We used a machine-learned model to estimate what the named method would give for every value below; these are not calculations or measurements. Some random noise has been added.

Within the ML-DFT-HSE06 approximation, the complex binding energy for neutral defects (isolated defects minus complex) for the silicon-barium pair (SiCa–BaCa) in CaF2 (Fm-3m) takes the value 1.38 eV.
For a film of Sn (100) on delafossite-type PdCoO2 (01-12) with 3.9 atoms/nm² of B at the interface (remark: this method has passed no lab check, and failed one on pairs that react), the ML-r2SCAN+rVV10 work of separation is 1.4 J m⁻².
For reference, the ML-DFT-HSE06 complex binding energy for neutral defects (positive = bound) for a N–Al defect pair (N<sub>O</sub>–Al<sub>i</sub>) in θ-aluminium oxide is 5.9 eV.
ML-DFT-r2SCAN predicts the segregation energy (dopant energy at the best interface site minus that inside the semiconductor) for an interface between PdGe (MnP type) and Ge (111) containing the As_Ge substitutional defect (remark: an idealized interface) to be -0.7 eV.
In ML-DFT-HSE06, the interstitial trapping energy (energy before capture minus energy after, neutral charge states throughout) associated with the Al_i defect added to a cluster of two Sb substituted next to a vacancy in diamond-cubic Ge is 4.4 eV.
The binding energy for neutral pair from neutral constituents (isolated defects minus complex) for an Ag–Zr defect pair (Agᵢ–Zr_{Ge}) in zinc-blende Si₀.₅Ge₀.₅ (modeled as an ordered alloy), according to ML-DFT-HSE06, is about 2.33 eV.
For an overlayer of W (110) on X1 oxyorthosilicate-type La2SiO5 (-101) with Ti impurities at 4.1e14 cm⁻² at the buried interface (remark: this method failed a lab check: a work of adhesion's change between two substrates), ML-r2SCAN+rVV10 gives the relaxed work of separation (impurity left on the energetically preferred surface) as 1.51 J m⁻².
In this work, the binding energy (positive if they attract) (between neutral defects) for Mn on Ti's site next to interstitial Cr in tetragonal SrTiO3 (I4/mcm) at the ML-DFT-HSE06 level is about 4.88 eV.
Checked the ML-DFT-HSE06 binding energy (positive if they attract) (between neutral defects) for Ru on Ge's site next to interstitial Cl in diamond-cubic Ge (Fd-3m) and got about 0.8 eV.
With the ML-DFT-HSE06 functional, the binding energy (positive if they attract) (between neutral defects) for interstitial Li next to interstitial Zr in zinc-blende SiGe (F-43m, an ordered alloy) works out to 1.1 eV.
Our ML-DFT-HSE06 estimate of the association energy for neutral defects (positive if bound) for the complex formed by a vacancy on the Zn sublattice and a Cr substitutional on Zn (V_Zn–Cr_Zn) in ZnSe is about 2.51 eV.
Note that the ML-DFT-HSE06 stepwise interstitial binding energy for the defect in diamond cubic Si (Fd-3m) made by adding the Li_i defect to a monovacancy with two Ge substituted in its first shell (remark: all defects neutral) is about 1.6 eV.
Based on ML-DFT-r2SCAN, the minimum segregation energy (interface minus semiconductor interior, at the most favourable site) for a single Ti interstitial sitting between the Ta5Si3 (relaxed from COD 1528331) film and the SiGe (001) surface (remark: an idealized interface) is estimated at about -3.4 eV.
What does ML-DFT-r2SCAN give for the interfacial segregation energy (energy at the preferred interface site, taking the semiconductor interior as zero) of an interstitial Al atom at the buried interface of La5Si3 (relaxed from COD 1531377)-covered Ge (001) (remark: an idealized interface)? -3.7 eV.
Turning to B on Ga's site next to Pd on Ga's site in β-Ga2O3 (C2/m), the ML-DFT-HSE06 binding energy E_b for neutral pair from neutral constituents (positive = bound) amounts to about 0.7 eV.
ML-r2SCAN+rVV10 | Hf-ended aluminium diboride-type HfB2 (0001) coated with Al (111), with Cr at 1/4 monolayer coverage at the boundary (remark: this method has passed no lab check, and failed one on pairs that react) | work of adhesion (energy per area to part the interface into relaxed surfaces, leaving the impurity where the energy is lower) | about 3.52 J m⁻²
